Approximate values from a learned model for possibly hypothetical materials (not simulated directly):

ML-r²SCAN+rVV10 with HSE06 band edges gives niobium at the titanium position in barium titanium sulfide Ba<sub>2</sub>TiS<sub>4</sub> (Pnma) (remark: further charges may be stable) an E(1+/0) - E<sub>VBM</sub> of 2.36 eV. ML-r²SCAN with HSE06 band edges predicts that a hydrogen interstitial defect in ErMoO<sub>4</sub>Cl (C2/m) (remark: further charges may be stable; 4f levels left out) has an E(1+/0) - E<sub>VBM</sub> of 2.56 eV. ML-DD-RSH-CAM predicts that bromine at the selenium position in PbSc<sub>2</sub>Te<sub>3</sub>Se (R3m) (remark: further charges may be stable) has an E(1+/0) - E<sub>VBM</sub> of 1.00 eV. ML-DFT-HSE06 predicts that gallium at the selenium position in Ge<sub>2</sub>TeSe (R3m) (remark: further charges may be stable) has an E(1+/0) - E<sub>VBM</sub> of 0.02 eV. ML-DFT-HSE06 predicts that sulfur at the fluorine position in BF<sub>3</sub> (trifluoroborane) (Cmcm) (remark: further charges may be stable) has an E(1+/0) - E<sub>VBM</sub> of 3.62 eV. ML-DFT-HSE06 gives silicon at the cadmium position in magnesium cadmium tin arsenide MgCdSn<sub>2</sub>As<sub>4</sub> (I-4) (remark: further charges may be stable) an E(1+/0) - E<sub>VBM</sub> of 0.81 eV. ML-DFT-HSE06 gives a vacancy on the scandium sublattice in scandium tin oxide Sc<sub>2</sub>Sn<sub>2</sub>O<sub>7</sub> (P2<sub>1</sub>/m) (remark: further charges may be stable) an E(1+/0) - E<sub>VBM</sub> of 1.46 eV. ML-DFT-HSE06 gives chlorine at the oxygen position in Sr<sub>3</sub>O<sub>2</sub>(SO<sub>4</sub>) (P-1) (remark: further charges may be stable) an E(1+/0) - E<sub>VBM</sub> of 2.95 eV.